# Estimates from a network trained on simulations for possibly hypothetical materials

Compound  Symmetry  Theory  Remark  Highest zone-center phonon frequency [cm⁻¹]
MgRu2Rh2O8  I-4, no. 82  ML-r2SCAN  without LO-TO splitting  670
Gd4MgSn3O10  P3, no. 143  ML-r2SCAN  without LO-TO splitting  654
Sr2Cd2As2O  I4/mmm, no. 139  ML-r²SCAN+rVV10  without LO-TO splitting  348
VNiAg2Te8  P-62m  ML-r²SCAN+rVV10  without LO-TO splitting  220